Estimated by a model fitted to DFT

- 2H-aluminum nitride, complex of Al-site As and Al-site Zr: ML-estimated HSE06 binding energy (positive if they attract) (As_Al(0) + Zr_Al(0) → As_Al–Zr_Al(0)) 1 eV
- 4H-SiC in P63mc, interstitial Cu next to interstitial F: surrogate HSE06 binding energy (positive if they attract) (Cu_i(-1) + F_i(-1) → Cu_i–F_i(-2)) 0.01 eV
- CuAu-I ordered InGaAs2 in P-4m2, complex of Ga-site B and Ga-site Na, ordered alloy: ML-HSE06 binding energy (positive if they attract) (between neutral defects) 0.33 eV
- diamond-cubic germanium, complex of substitutional Zn and a H interstitial: estimated HSE06 binding energy (positive if they attract) (Fermi level at mid-gap) 1.1 eV